Neural-network predictions for real and hypothetical materials (not calculations)

ML-HSE06 hybrid DFT run on In₂Ga₃As₃S₃ (C2/m, #12) finished: electronic dipole polarizability = 44 Å³ per formula unit
ML-r2SCAN meta-GGA run on strontium metavanadate (SrV₂O₆) (P2₁/c, #14) finished: electronic dipole polarizability = 15 Å³ per formula unit
ML-HSE06 hybrid DFT run on YScN2 (P4/mmm) finished: electronic dipole polarizability = 9 Å³ per formula unit
ML-HSE06 hybrid DFT run on CaHf(H₂PO₂)₆ (R3̄, #148) finished: electronic dipole polarizability = 29 Å³ per formula unit
ML-HSE06 hybrid DFT run on Y2Lu2Sc4Cu3SbS15 (Pnma) finished: electronic dipole polarizability = 68 Å³ per formula unit
ML-HSE06 hybrid DFT run on Y₃NbO₇ (Cmcm, #63) finished: electronic dipole polarizability = 18 Å³ per formula unit
ML-HSE06 hybrid DFT run on Ba₂MnAs₂ (Cmc2₁, #36) finished: electronic dipole polarizability = 26 Å³ per formula unit
ML-HSE06 hybrid DFT run on RbScCr2O8 (C2/m) finished: electronic dipole polarizability = 20 Å³ per formula unit
ML-r2SCAN meta-GGA run on BaSrZnS₃ (Cmcm, #63) finished: electronic dipole polarizability = 21 Å³ per formula unit
ML-HSE06 hybrid DFT run on SrSc(H₂PO₂)₆ (R3̄, #148) finished: electronic dipole polarizability = 30 Å³ per formula unit
ML-HSE06 hybrid DFT run on Cs₃RbCr₄P₈Se₂₈ (P1̄, #2) finished: electronic dipole polarizability = 85 Å³ per formula unit
ML-HSE06 hybrid DFT run on LiLuMo2O8 (P-1) finished: electronic dipole polarizability = 17 Å³ per formula unit
ML-r2SCAN meta-GGA run on Lu3Rh2Al3O12 (Ia-3d) finished: electronic dipole polarizability = 28 Å³ per formula unit
ML-HSE06 hybrid DFT run on sodium zinc fluoride (NaZnF₃) (Pm3̄m, #221) finished: electronic dipole polarizability = 4.2 Å³ per formula unit
ML-HSE06 hybrid DFT run on C₄H₁₁NO₃S (P2₁/c, #14) finished: electronic dipole polarizability = 13 Å³ per formula unit
ML-r2SCAN meta-GGA run on Li₂CoCrS₄ (C2/m, #12) finished: electronic dipole polarizability = 20 Å³ per formula unit